At the ML-r2SCAN level, Sr2HoGaS5 (Cmc21) (at 300 K) shows a lattice thermal conductivity κL for 100 nm grains of 1.8 W m⁻¹ K⁻¹.